ML estimates for known or invented materials (not calculations)

Mn8CoNiPt6 (Cmcm) | ML-r2SCAN | R(450 nm): 58.5 %
Zn2Rh3Sn4 (C2/m) | ML-r2SCAN | imaginary part of the interband dielectric function at 2 eV: 16.6
GaZr$_7$Hf$_4$La$_2$Si$_3$ (P2$_1$) | ML-r2SCAN | imaginary part of the interband dielectric function at 1.25 eV: 32.0
GaInAu$_4$Mn$_2$ (R$\bar{3}$m) | ML-r2SCAN | E(lowest non-FM order) − E(FM): 8 meV per magnetic atom